Q: What does ML-r2SCAN+rVV10 give for amorphous Y79Si21 oxide (remark: a learned potential made the glass)?
A: The Young's modulus (Y) is 107 GPa.

Task: estimate the ML-r2SCAN+rVV10 result for a-Ta2O5–P2O5–SiO2 (41.8 mol% Ta2O5, 40 mol% P2O5, 18.2 mol% SiO2) (remark: a learned potential made the glass).
Answer: Young's modulus (Y) 70 GPa

Task: estimate the ML-r2SCAN+rVV10 result for a-Al0.45Si0.4Ca0.15O1.37N0.17 (remark: a learned potential made the glass).
Answer: Young's modulus (Y) 106 GPa

Q: What does ML-r2SCAN+rVV10 give for a-Nb0.86Sc0.14O1.01N0.9 (remark: a learned potential made the glass)?
A: The Young's modulus (Y) is 129 GPa.

Task: estimate the ML-r2SCAN+rVV10 result for amorphous Si71B23Ni6 oxide (remark: a learned potential made the glass).
Answer: Young's modulus (Y) 52.8 GPa

Q: What does ML-r2SCAN+rVV10 give for a-SiO2–CaO–Ga2O3 (63 mol% SiO2, 28.3 mol% CaO, 8.7 mol% Ga2O3) (remark: a learned potential made the glass)?
A: The Young's modulus (Y) is 69 GPa.

Q: What does ML-r2SCAN+rVV10 give for a-SiO2–HfO2–B2O3 (56.2 mol% SiO2, 35.7 mol% HfO2, 8.1 mol% B2O3) (remark: a learned potential made the glass)?
A: The Young's modulus (Y) is 71 GPa.

Task: estimate the ML-r2SCAN+rVV10 result for a-Sb39Te36Ge20Co5 (remark: a learned potential made the glass).
Answer: Young's modulus (Y) 29.5 GPa

Q: What does ML-r2SCAN+rVV10 give for amorphous Si61Hf39 oxynitride with 50% N (remark: a learned potential made the glass)?
A: The Young's modulus (Y) is 150 GPa.

Task: estimate the ML-r2SCAN result for amorphous Mo57B39Al4 (remark: a learned potential made the glass; the modulus is about 15% above a fully relaxed glass's).
Answer: Young's modulus (Y) 261 GPa

Task: estimate the ML-r2SCAN result for amorphous Ni79Sc13P8 (remark: a learned potential made the glass; the modulus is about 15% above a fully relaxed glass's).
Answer: Young's modulus (Y) 114 GPa

Task: estimate the ML-r2SCAN+rVV10 result for a-GeO2-TiO2 (molar ratio 53:47) (remark: a learned potential made the glass).
Answer: Young's modulus (Y) 69 GPa

Q: What does ML-r2SCAN+rVV10 give for a-Si0.95Sr0.05O0.78N0.78 (remark: a learned potential made the glass)?
A: The Young's modulus (Y) is 150 GPa.

Task: estimate the ML-r2SCAN+rVV10 result for a-Se51Si29In20 (remark: a learned potential made the glass).
Answer: Young's modulus (Y) 28.4 GPa

Q: What does ML-r2SCAN+rVV10 give for a-Al2O3-SiO2 (molar ratio 90.5:9.5) (remark: a learned potential made the glass)?
A: The Young's modulus (Y) is 159 GPa.

Task: estimate the ML-r2SCAN+rVV10 result for a-B57H21Hf16N6 (density 2.253 g/cm³) (remark: a learned potential made the glass).
Answer: Young's modulus (Y) 240 GPa

Task: estimate the ML-r2SCAN+rVV10 result for a-La0.8B0.2O0.61N0.59 (remark: a learned potential made the glass).
Answer: Young's modulus (Y) 69 GPa

Q: What does ML-r2SCAN+rVV10 give for a-Si0.83B0.17O0.88N0.69 (remark: a learned potential made the glass)?
A: The Young's modulus (Y) is 130 GPa.

Q: What does ML-r2SCAN give for amorphous Co53Ni27Nb12Ta8 (remark: a learned potential made the glass; the modulus is about 15% above a fully relaxed glass's)?
A: The Young's modulus (Y) is 154 GPa.

Task: estimate the ML-r2SCAN+rVV10 result for a-NbON (remark: a learned potential made the glass).
Answer: Young's modulus (Y) 124 GPa

Q: What does ML-r2SCAN+rVV10 give for a-Se58Ge31As11 (remark: a learned potential made the glass)?
A: The Young's modulus (Y) is 19.5 GPa.

Q: What does ML-r2SCAN+rVV10 give for amorphous Se68Hf18Al14 oxide (remark: a learned potential made the glass)?
A: The Young's modulus (Y) is 51.1 GPa.

Task: estimate the ML-r2SCAN+rVV10 result for a-S49As29Te22 (remark: a learned potential made the glass).
Answer: Young's modulus (Y) 15.9 GPa

Task: estimate the ML-r2SCAN+rVV10 result for a-Mo58Si33H9 (density 2.384 g/cm³) (remark: a learned potential made the glass).
Answer: Young's modulus (Y) 211 GPa